Predictions of a model fitted to DFT for real and hypothetical materials:

Calculations on Rb on S's site in Rb2GdYS4 in R-3m with ML-r²SCAN with HSE06 band edges (remark: further charges may be stable) yield a charge-state transition level (+/0) referenced to the VBM of 2.89 eV.
Calculations on Gd2TiNbB3O12 in P1 with ML-r2SCAN meta-GGA yield a directionally averaged lattice thermal conductivity κl at 300 K for a monoisotopic composition (Peierls–Boltzmann equation, r2SCAN) of 3.8 W/mK.